# Estimates from a network trained on simulations for materials that may not exist (not calculations)

Ag1 F5 Th1 (space group C2/c, monoclinic) | ML-r²SCAN shifted to the HSE06 gap | refractive index at 589 nm (along c) 1.5
LaMn2Mo2PbO9 (space group C2) | ML-r²SCAN+U shifted to the HSE06 gap | refractive index at 589 nm (along c) 2.6
Bi2 Na1 S6 U1 (space group R3, rhombohedral) | ML-r²SCAN+rVV10 shifted to the HSE06 gap | refractive index at 589 nm (along c) 3.1
Ba1 Ca1 O4 Si1 (space group P2_12_12_1, orthorhombic) | ML-r²SCAN shifted to the HSE06 gap | refractive index at 589 nm (along c) 1.8
Ba3 S17 Se2 Si1 (space group Aea2, orthorhombic) | ML-r²SCAN shifted to the HSE06 gap | refractive index at 589 nm (along c) 2.4
Na2TlGdI6 (space group C2) | ML-r²SCAN shifted to the HSE06 gap + spin-orbit coupling | refractive index at 589 nm (along c) 2.0
Bi2 Mg1 Rh2 V1 (space group Pmn2_1, orthorhombic) | ML-r²SCAN shifted to the HSE06 gap | refractive index at 589 nm (along c) 4.7
Ba2 Mo1 O6 W1 (space group I4/mmm, tetragonal) | ML-r²SCAN+U shifted to the HSE06 gap | refractive index at 589 nm (along c) 2.7
Bi3 Nb1 O4 S3 (space group Pna2_1, orthorhombic) | ML-r²SCAN shifted to the HSE06 gap | refractive index at 589 nm (along c) 3.2
P6 Si2 Sr5 (space group Pbam, orthorhombic) | ML-r²SCAN+rVV10 shifted to the HSE06 gap | refractive index at 589 nm (along c) 3.2
Ba1 Bi3 Fe3 O12 Sn1 (space group R3, rhombohedral) | ML-r²SCAN+U shifted to the HSE06 gap | refractive index at 589 nm (along c) 2.4
Bi2 S5 Sn2 (space group Pnma, orthorhombic) | ML-r²SCAN shifted to the HSE06 gap | refractive index at 589 nm (along c) 4.7